amorphous aluminum silicon barium oxide (Al0.58Si0.38Ba0.04O1.67) by ML-r2SCAN+rVV10 (remark: a learned potential made the glass) => ρ 2.86 g/cc
a-Si25.3Ba16.9O38.1N19.6 by ML-r2SCAN+rVV10 (remark: a learned potential made the glass) => ρ 4.12 g/cc